Estimated by a model fitted to DFT

crystal & space group & system & functional & remark & result \\
\hline
hexagonal lanthanum oxide & - & Cd on the La site adjacent to Ga on the La site (CdLa–GaLa) & surrogate HSE06 & - & binding energy (positive if they attract) (Fermi level at the conduction band's bottom) -0.25 eV \\
4H-silicon carbide & - & Ca on the C site adjacent to P on the C site (CaC–PC) & ML-predicted HSE06 & shallow levels aren't counted & transition level above valence band (0/-1) 1.87 eV \\
gallium nitride & - & F on the N site adjacent to Mn at an interstitial site (F$_{N}$–Mn$_{i}$) & ML-HSE06 & - & binding energy (positive if they attract) (Fermi level at the conduction band's bottom) 1 eV \\
cubic ceria & - & Lu on the Ce site adjacent to Cu at an interstitial site (Lu$_{Ce}$–Cu$_{i}$) & ML-predicted HSE06 & - & binding energy (positive if they attract) (Lu_Ce(0) + Cu_i(+2) → Lu_Ce–Cu_i(+2)) 0.8 eV \\
zinc-blende Si$_{0.5}$Ge$_{0.5}$ & - & C on the Ge site adjacent to a vacant Ge site (CGe–VGe), an ordered alloy & surrogate HSE06 & shallow levels aren't counted & transition level above valence band (-1/-2) 0.75 eV \\
rock-salt tantalum carbide & - & diffusion of the Ag$_{C}$-Va$_{C}$ complex & ML-predicted r2SCAN & - & migration barrier 5.87 eV \\
wurtzite AlN & P63mc & B on Al's site next to interstitial C & ML-estimated HSE06 & shallow levels aren't counted & transition level above valence band (+2/+1) 2.15 eV \\
hexagonal boron nitride & - & F on the N site adjacent to Sn on the B site (FN–SnB) & estimated HSE06 & - & binding energy (positive if they attract) (F_N(0) + Sn_B(-1) → F_N–Sn_B(-1)) 3.28 eV \\
alpha-Al2O3 & R-3c & La on Al's site next to Li on Al's site & estimated HSE06 & - & binding energy (positive if they attract) (La_Al(0) + Li_Al(0) → La_Al–Li_Al(0)) 1.46 eV \\
gallium arsenide & - & Cu on the Ga site adjacent to Na on the Ga site (CuGa–NaGa) & estimated HSE06 & - & binding energy (positive if they attract) (between neutral defects) 0.52 eV \\
silicon & - & diffusion of the C$_{Si}$-Va$_{Si}$ complex, q=0 & estimated r2SCAN & - & migration barrier 2.65 eV \\
monoclinic HfO2 & P21/c & F on O's site next to interstitial vanadium (V, which isn't a vacancy) & estimated HSE06 & shallow levels aren't counted & transition level above valence band (0/-1) 5.11 eV \\
cubic indium oxide & - & Cu on the In site adjacent to H at an interstitial site (Cu$_{In}$–H$_{i}$) & surrogate HSE06 & shallow levels aren't counted & transition level above valence band (0/-1) 1.36 eV \\
β-gallium oxide & - & diffusion of interstitial W, q=+3 & ML-estimated r2SCAN & - & migration barrier 1.39 eV \\
rutile tin dioxide & - & As on the O site adjacent to Ta on the Sn site (AsO–TaSn) & ML-predicted HSE06 & - & binding energy (positive if they attract) (between neutral defects) 1.31 eV \\
MgO & Fm-3m & vacancy of Mg next to interstitial Co & estimated HSE06 & - & binding energy (positive if they attract) (between neutral defects) 9.86 eV \\
α-quartz SiO2 & P3221 & I on O's site next to Nb on Si's site & ML-HSE06 & - & binding energy (positive if they attract) (I_O(+1) + Nb_Si(+1) → I_O–Nb_Si(+2)) -0.38 eV \\
tetragonal strontium titanate & I4/mcm & Ge on the Ti site adjacent to Mo on the Sr site (GeTi–MoSr) & estimated HSE06 & shallow levels aren't counted & transition level above valence band (+4/+3) 1.32 eV \\
diamond (carbon) & - & F at an interstitial site adjacent to N at an interstitial site (F$_{i}$–N$_{i}$) & ML-predicted HSE06 & shallow levels aren't counted & transition level below conduction band (-1/-2) 1 eV \\
LiTaO3 & R3c & Zr migration by the interstitial mechanism, rhombohedral, charge +4 & ML-r2SCAN & - & migration barrier 3.5 eV \\
aluminum arsenide & - & diffusion of interstitial W, q=+2 & ML-estimated HSE06 & - & migration barrier 1.33 eV \\
monoclinic zirconia & P2$_{1}$/c & Be on the Zr site adjacent to N at an interstitial site (Be$_{Zr}$–N$_{i}$) & ML-HSE06 & shallow levels aren't counted & transition level above valence band (-3/-4) 4.25 eV \\
germanium & - & diffusion of the Co$_{Ge}$-Va$_{Ge}$ complex, q=+1 & ML-estimated HSE06 & - & migration barrier 1.22 eV \\
cubic BAs & F-43m & vacancy of B next to interstitial O & ML-estimated HSE06 & - & binding energy (positive if they attract) (v_B(-2) + O_i(0) → v_B–O_i(-2)) 1.23 eV \\